Estimates, from a fitted model

Columns: ML-estimated band gap [eV]; ML-estimated volume per atom [Å³]; ML-estimated dielectric constant; ML-estimated polycrystalline bulk modulus [GPa]; ML-estimated formation enthalpy [eV/atom]
Bi$_{3}$SbTeO$_{9}$: 2.9 14.97 29.2 65 -1.34
Ba$_{2}$Na$_{12}$CoSn$_{3}$S$_{15}$: 2.0 24.1 9.7 31.4 -1.24
BaMnSO: 2.3 21.1 13.4 58 -2.17
Cu$_{1.001}$Ga$_{4.386}$Se$_{8.573}$S$_{0.04}$: 1.7 23.9 10.5 46.8 -0.68
Na$_{6}$Si$_{2}$S$_{7}$: 3.7 22.4 8.2 27.4 -1.27
BaAl$_{2}$GeS$_{6}$: 3.5 23.3 11.3 38.4 -1.37
Sn$_{0.01}$Pb$_{0.99}$F$_{2}$: 5.7 17.38 34.8 61 -2.35
SbGaCo₂S₅: 1.2 19.11 17.7 51 -0.55
Er$_{2}$W$_{0.02}$S$_{2.98}$O$_{12}$: 5.9 14.79 6.8 43.5 -2.37
Ba$_{2}$Na$_{2}$Te$_{3}$: 2.7 37.0 11.6 24.1 -1.59
Na$_{0.1}$Li$_{1.9}$S: 4.3 15.79 8.1 39.6 -1.50
Cd$_{0.93}$Sb$_{0.07}$O: 2.7 13.44 18.6 139 -1.34
Cd$_{2}$GdIn$_{0.8}$Al$_{0.2}$Te$_{5}$: 1.3 32.2 14.9 31.8 -0.78
Cc Cu$_{2}$Sn$_{0.94}$Si$_{0.06}$S$_{3}$: 1.1 19.92 13.2 72 -0.42
YAgS$_{2}$: 2.6 22.6 14.1 61 -1.57
La$_{4}$In$_{0.98}$Ga$_{0.02}$SbS$_{9}$: 2.1 24.6 20.8 54 -1.81
PtS1.7Te0.3: 0.9 19.44 20.3 52 -0.34
Li$_{2}$Cd$_{0.09}$Zn$_{0.91}$GeSe$_{4}$: 2.1 23.2 8.6 41.5 -0.89
Ca$_{0.98}$Ba$_{0.02}$O: 6.8 14.10 12.4 111 -3.28
Te$_{0.2}$Se$_{0.8}$: 1.4 27.8 15.3 17.2 -0.01
ScF$_{2.85}$Cl$_{0.15}$: 8.0 16.60 7.3 66 -4.14
ScCuSeO: 2.1 14.94 22.6 94 -2.06
BaMgCe$_{2}$S$_{5}$: 2.4 24.5 17.1 62 -2.30
Ge$_{0.98}$Si$_{0.02}$Se: 1.2 23.1 22.0 36.0 -0.28
CsNa$_{2}$As: 0.70 30.2 17.0 19.7 -0.50
Te$_{0.89}$WSe$_{1.11}$: 1.2 22.6 14.3 46.5 -0.39
CaTl$_{2}$W$_{2}$O$_{8}$: 3.7 16.10 16.5 47.1 -2.15
Ba$_{1.97}$Ca$_{0.03}$NiWO$_{6}$: 3.2 13.08 16.9 147 -2.63
Pb$_{0.9}$Sr$_{0.1}$S: 0.9 26.3 144 51 -0.67
Cr$_{0.07}$Sb$_{1.93}$Te$_{3}$: 0.26 31.6 176 35.3 -0.13
V$_{2}$Pb$_{8}$O$_{13}$: 2.7 17.63 24.5 34.1 -1.60
Cs$_{2}$AgCoF$_{6}$: 2.7 17.28 7.1 46.6 -2.41